| compound | space group | case | theory | remark | result |
|---|---|---|---|---|---|
| Sc2AlAu3 | P63/mmc | - | ML-r2SCAN meta-GGA | - | formation energy from the elements -0.76 eV/atom |
| β-AlIn0.25Ga0.75O3/β-Al1.5Ga0.5O3 interface, pseudomorphic on β-AlGaO3(−201) | - | - | an ML model of a dielectric-dependent hybrid with spin–orbit coupling | this method failed a lab check | conduction band offset (β-Al1.5Ga0.5O3 relative to β-AlIn0.25Ga0.75O3) 0.66 eV |
| BaY on amorphous HfO2 with 2 O/nm² between them | - | - | ML-r2SCAN meta-GGA | a learned potential made the glass | unrelaxed Wad 3.02 J/m² |
| La0.5Bi0.5Al0.75Sc0.25O3/CaZrO3 interface, pseudomorphic on LaScO3(001) | - | - | an ML model of a dielectric-dependent hybrid with spin–orbit coupling | this method failed a lab check | conduction band offset (CaZrO3 relative to La0.5Bi0.5Al0.75Sc0.25O3) 1.32 eV |
| NaSmS2 | R-3m, No. 166 | Na monovacancy (VNa) | ML-r2SCAN+rVV10 with HSE06 band edges | further charges may be stable; 4f levels left out | acceptor ionization energy (0/-) 0.36 eV |
| Ba3Zn2O5 | C2 | - | ML-r2SCAN meta-GGA | - | valence-band hole effective mass 4.3 m_e |
| Be17Fe3Co13Si5 | I-4, No. 82 | - | ML-r2SCAN, quasi-harmonic to first order | - | direction-averaged linear expansion coefficient αL(300 K) computed with the r2SCAN functional 8.9 ×10⁻⁶ K⁻¹ |
| (001) K2TiSe6S3 surface | Pmma, No. 51 | - | ML-r2SCAN meta-GGA | - | surface energy σ 0.15 J/m² |